Properties predicted by machine learning for known or invented materials:

1. LiGdScS₃I₄ [P1, #1]: ML-r2SCAN and r2SCAN+rVV10 ionic dielectric constant ε_ion 4.17
2. KTc₂O₄F₇ [P3m1, #156]: ML-r2SCAN and r2SCAN+rVV10 ionic dielectric constant ε_ion 2.52
3. BaSrGa₄O₈ [Imm2, #44]: ML-r2SCAN ionic dielectric constant ε_ion 8.0
4. Ni₂Nb₂O₇ [P2₁/c, #14]: ML-r2SCAN+U and HSE06 ionic dielectric constant ε_ion 9.6
5. Li₃Si(NO₃)F₆ [P2₁, #4]: ML-r2SCAN ionic dielectric constant ε_ion 2.64
6. Li6HfAg3I11 [P1]: ML-r2SCAN and r2SCAN+rVV10 ionic dielectric constant ε_ion 5.2
7. Cs₆Ti₂O₇ [P2₁/c, #14]: ML-r2SCAN and HSE06 ionic dielectric constant ε_ion 6.7
8. C₈H₆CaO₅ [P2₁/c, #14]: ML-r2SCAN ionic dielectric constant ε_ion 2.06
9. Sr₂YInS₅ [Cmc2₁, #36]: ML-r2SCAN and r2SCAN+rVV10 ionic dielectric constant ε_ion 8.6
10. LaYCuSnO6 [Ibam]: ML-r2SCAN ionic dielectric constant ε_ion 15.1
11. K₂W₂O₇ [P2₁/c, #14]: ML-r2SCAN ionic dielectric constant ε_ion 12.2
12. SrEu4O7 [C2/c]: ML-r2SCAN ionic dielectric constant ε_ion 13.9
13. Li2NaAlAs2 [Ibam]: ML-r2SCAN and r2SCAN+rVV10 ionic dielectric constant ε_ion 5.7
14. Rb2CaCd2O4 [Pbca]: ML-r2SCAN ionic dielectric constant ε_ion 7.8
15. In₃PO₇ [C222₁, #20]: ML-r2SCAN ionic dielectric constant ε_ion 16.8
16. Sb₂S₃ [Pnma, #62]: ML-r2SCAN ionic dielectric constant ε_ion 60
17. K₂SnAs₂ [Ibam, #72]: ML-r2SCAN and r2SCAN+rVV10 ionic dielectric constant ε_ion 4.52
18. Ba₂LuNbO₆ [P2₁/c, #14]: ML-r2SCAN ionic dielectric constant ε_ion 37.0
19. ZrSi₂Ge₃N₈ [P1, #1]: ML-r2SCAN ionic dielectric constant ε_ion 6.6
20. CdSe [P42/mnm]: ML-r2SCAN and r2SCAN+rVV10 ionic dielectric constant ε_ion 3.33
21. DyAlGeO₅ [Pbam, #55]: ML-r2SCAN+U and HSE06 ionic dielectric constant ε_ion 8.1
22. Y₂SnS₄ [R3̄m, #166]: ML-r2SCAN and r2SCAN+rVV10 ionic dielectric constant ε_ion 32.7
23. Ba₆RhTa₂O₁₂ [C2/m, #12]: ML-r2SCAN+U and PBEsol+U ionic dielectric constant ε_ion 18.8
24. Ca₈AlBiTe₅S₅ [Cmc2₁, #36]: ML-r2SCAN and r2SCAN+rVV10 ionic dielectric constant ε_ion 8.2